Cobalt-site tantalum (TaCo) in Bi2Cu3Co2CsS4 (space group P213) was studied in ML-HSE (remark: further charges may be stable), where its acceptor level (0/-1) above Ev equals 1.5 eV. Within ML-r²SCAN, a crystalline W3Re gate electrode on amorphous SiO2 (remark: a learned potential made the glass) is found to have an unrelaxed W_sep of 1.7 J/m2. a Pt(001)/ζ-Fe2N-structured W2C(101) stack was studied in ML-r2SCAN+rVV10 (remark: this method failed a lab check), where its work of separation W_sep equals 4.7 J/m2. Within ML-r²SCAN, the (001) surface of Sr2ZnIrO6 (space group P-1) is found to have an IP of 4.3 eV. Within ML-r²SCAN, yttrium scandium nitride (YSc5N6) (space group C2/m) is found to have an incompressibility of 204 GPa. The (100) surface of Ra3ScSbO7 (space group I4mm) was studied in ML-r2SCAN+U, where its IP equals 3.9 eV. The (310) facet of MgZr2Cu2 intermetallic (space group P4/mbm) was studied in ML-r²SCAN, where its γ_surf equals 1.7 J/m2. (SbH4)2TiP4O13 (space group P-1) was studied in ML-r2SCAN+rVV10, where its electron effective mass m* equals 13 m₀.